Estimates, from a fitted model

The room-temperature ML-estimated melting point of VCu is 1607 kelvins.